V₅Se₂S₆(010) (C2/m), from the bulk band edges
functional: ML-HSE06
ionisation energy: 5.9 eV

Zn₂CaS₂(10-14) (R-3m), from the bulk band edges
functional: ML-HSE06
ionisation energy: 4.2 eV

GaLu₃O₆(100) (Cmc2₁), from the bulk band edges
functional: ML-r2SCAN
ionisation energy: 5.3 eV

AgGaS₂ (silver thiogallate) (P6₃/mmc), (10-11)-oriented surface, from the bulk band edges
functional: ML-r2SCAN
ionisation energy: 5.9 eV

Sr₅As₂PO₁₂F(10-1) (P2₁/c), from the bulk band edges
functional: ML-HSE06
ionisation energy: 7.1 eV

FeCu₂GeO₄(100) (I-42m), from the bulk band edges
functional: ML-HSE06
ionisation energy: 5.8 eV

BaMgTe₂O₆(001) (Pnma), from the bulk band edges
functional: ML-HSE06
ionisation energy: 5.8 eV

K₂GeCl₄·H₂O(101) (Pnma), from the bulk band edges
functional: ML-HSE06
ionisation energy: 6.6 eV

Mg₂As₂O₇ (magnesium pyroarsenate) (P-3), (0001)-oriented surface, from the bulk band edges
functional: ML-r2SCAN
ionisation energy: 8.2 eV

TaCoMg₂O₆(211) (Fm-3m), from the bulk band edges
functional: ML-r²SCAN+U
ionisation energy: 7.2 eV

ZnSnF₄(210) (Pnma), from the bulk band edges
functional: ML-HSE06
ionisation energy: 7.4 eV

CuAlSe₂ (copper aluminum diselenide) (P4₂/m), (101)-oriented surface, from the bulk band edges
functional: ML-r²SCAN+rVV10
ionisation energy: 5.9 eV

Ta₄InBi₃O₁₆(11-1) (P2₁/c), from the bulk band edges
functional: ML-HSE06
ionisation energy: 7.6 eV

TbKS₂(0001) (R-3m), from the bulk band edges
functional: ML-HSE06
remark: 4f levels left out
ionisation energy: 2.4 eV

Bi₂ErO₄Cl(001) (P4/mmm), from the bulk band edges
functional: ML-r2SCAN
remark: 4f levels left out
ionisation energy: 7.0 eV

SrS (strontium sulfide) (P4/nmm), (001)-oriented surface, from the bulk band edges
functional: ML-r²SCAN+rVV10
ionisation energy: 4.8 eV

Al₇Ba₄BO₁₆(100) (Cmc2₁), from the bulk band edges
functional: ML-r2SCAN
ionisation energy: 5.4 eV

Mg₂TeS(010) (Cm), from the bulk band edges
functional: ML-HSE06
ionisation energy: 6.2 eV

Pt₃In₆Na₁₄Rb₂Se₁₆O₄(102) (P2₁), from the bulk band edges
functional: ML-HSE06
ionisation energy: 4.9 eV

C₈H₈Br₂O₆(11-1) (P2₁/c), from the bulk band edges
functional: ML-r²SCAN+rVV10
ionisation energy: 6.3 eV

LuCl2 (P63/mmc), (10-11) surface, from the bulk band edges
functional: ML-HSE06
ionisation energy: 4.4 eV

Fe₃GaO₆(001) (P-1), from the bulk band edges
functional: ML-r2SCAN
ionisation energy: 6.5 eV

MgCs₂H₄(100) (P4₂/mnm), from the bulk band edges
functional: ML-HSE06
ionisation energy: 4.4 eV

In₂Mg₃F₈(31-3) (C2/m), from the bulk band edges
functional: ML-HSE06
ionisation energy: 6.0 eV